Estimated by a model fitted to DFT

V₃Sb(100) grown on BaO(100) / ML-estimated r2SCAN+rVV10 (remark: this method failed a lab check: work of separation) / work of separation 1.52 J/m²
Na(100) grown on Li₃NbO₄(100) / ML-estimated r2SCAN+rVV10 (remark: this method failed a lab check: work of separation) / work of separation 0.47 J/m²
NbP(101) grown on Be(0001) / ML-estimated r2SCAN+rVV10 / work of separation 2.8 J/m²
RbErS₂(0001) grown on Sr₂NI(112̄0) / ML-estimated r2SCAN+rVV10 / work of separation 0.32 J/m²
MoP₂(010) grown on ZnTe(110) / ML-estimated r2SCAN+rVV10 (remark: this method failed a lab check: work of separation) / work of separation 0.48 J/m²
Pt(100) grown on Ba₃V₂O₈(011̄2) / ML-estimated r2SCAN+rVV10 (remark: this method failed a lab check: work of separation) / work of separation 0.81 J/m²
TaIr₃(110) grown on CuAlSe₂(110) / ML-estimated r2SCAN+rVV10 (remark: this method failed a lab check: work of separation) / work of separation 2.67 J/m²
ThRh₃(111) grown on PrH₂(111) / ML-estimated r2SCAN+rVV10 / work of separation 2.63 J/m²
I4/mcm Ni2B(211) on Pm-3m MgAg(100) / ML-estimated r2SCAN+rVV10 / work of separation 3.01 J/m²
AgAlTe₂(101) grown on BiI₃(011̄2) / ML-estimated r2SCAN+rVV10 / work of separation 0.42 J/m²
ZrAl₃(101) grown on LiPb(112̄0) / ML-estimated r2SCAN+rVV10 / work of separation 1.49 J/m²
ThNi₂(0001) grown on CoSi(111) / ML-estimated r2SCAN+rVV10 / work of separation 4.25 J/m²